Surrogate-model predictions

## monoclinic HfO2 [P21/c], Re on Hf's site next to Sr on Hf's site
estimated HSE06 results
remark: shallow levels aren't counted
(−2/−3) charge transition level below the CBM: 0.39 eV